Approximate values from a learned model for materials that may not exist.

With ML-r²SCAN, we obtain for ScNbSi6 [P4/mmm] a universal anisotropy index of 0.5.
Calculations on IrNbNi₄O₁₂Ta₂ [Fm3̄m, No. 225] with ML-r²SCAN yield a universal anisotropy index of 0.17.
With ML-r²SCAN, we obtain for Ag₃AuSc₃ [Imm2, No. 44] a universal anisotropy index of 1.0.
Calculations on AsPd₈ [I4/mmm, No. 139] with ML-r²SCAN yield a universal anisotropy index of 5.
With ML-r²SCAN, we obtain for Ca4Zr3O10 [I4/mmm] a universal anisotropy index of 0.5.
Calculations on AlGePd₂Te₂ [Immm, No. 71] with ML-r2SCAN+rVV10 yield a universal anisotropy index of 1.9.
With ML-r²SCAN, we obtain for As₃YZn₃ [P4̄2₁m, No. 113] a universal anisotropy index of 0.3.
With ML-r²SCAN, we obtain for P₃Pt₇Sr₂Y [I4̄m2, No. 119] a universal anisotropy index of 0.17.
Calculations on Al₈Sr₃Ti [R3m, No. 160] with ML-r²SCAN yield a universal anisotropy index of 0.04.
Calculations on GeIn₂La₅ [P2₁, No. 4] with ML-r²SCAN yield a universal anisotropy index of 0.6.
With ML-r²SCAN, we obtain for Ag₃Al₅Co₆IrMn₃ [P4/mmm, No. 123] a universal anisotropy index of 1.1.
Calculations on InPt₂RhSn₂Y₃ [Amm2, No. 38] with ML-r²SCAN yield a universal anisotropy index of 0.7.
With ML-r2SCAN+rVV10, we obtain for CaLa₃Sc₂Se₆ [Pmn2₁, No. 31] a universal anisotropy index of 1.1.
Calculations on CaGa₆Ir [P4/mmm, No. 123] with ML-r²SCAN yield a universal anisotropy index of 0.12.
With ML-r2SCAN+rVV10, we obtain for CCa₂N₅Sr₅Ta [C2, No. 5] a universal anisotropy index of 0.9.
Calculations on GaOZr [Cmcm, No. 63] with ML-r²SCAN yield a universal anisotropy index of 0.8.
With ML-r²SCAN, we obtain for Au₂CuTe₅Ti [P4/mmm, No. 123] a universal anisotropy index of 1.1.
Calculations on MgO₆P₂Y [Pm, No. 6] with ML-r2SCAN+U yield a universal anisotropy index of 1.3.
Calculations on Nb₈ReRh₃W [P4̄m2, No. 115] with ML-r²SCAN yield a universal anisotropy index of 0.4.
With ML-r²SCAN, we obtain for Zr4SiC2S [P-6m2] a universal anisotropy index of 0.10.
Calculations on BaGa₂Pd₅ [Immm, No. 71] with ML-r²SCAN yield a universal anisotropy index of 0.3.
With ML-r²SCAN, we obtain for Al₃Mg₂Ti [P6₃/mmc, No. 194] a universal anisotropy index of 0.15.
Calculations on IrPt₂Sb₆ [P3̄1m, No. 162] with ML-r²SCAN yield a universal anisotropy index of 0.4.
With ML-r²SCAN, we obtain for Ca7Ru2O12 [R32] a universal anisotropy index of 0.21.
Calculations on Br₄La₂Te [R3̄m, No. 166] with ML-r²SCAN yield a universal anisotropy index of 1.8.
Calculations on O₂Zn [Cc, No. 9] with ML-r2SCAN+U yield a universal anisotropy index of 0.8.
With ML-r²SCAN, we obtain for Bi₄HfMg₃ [I4/mmm, No. 139] a universal anisotropy index of 1.6.
With ML-r²SCAN, we obtain for VPd4Au [Pmmm] a universal anisotropy index of 1.3.
With ML-r²SCAN, we obtain for Ca₅Si₄ [I4/m, No. 87] a universal anisotropy index of 0.3.
Calculations on Y6LaS5 [C2/m] with ML-r²SCAN yield a universal anisotropy index of 1.9.
With ML-r²SCAN, we obtain for CaZn2Sb2 [R-3m] a universal anisotropy index of 2.2.
With ML-r2SCAN+rVV10, we obtain for Cs6PbSe4 [P63mc] a universal anisotropy index of 0.3.